- non-crystalline germanium-tellurium (42 at.% Ge and 58 at.% Te): an ML model of a learned potential ρ 5.45 g/cm3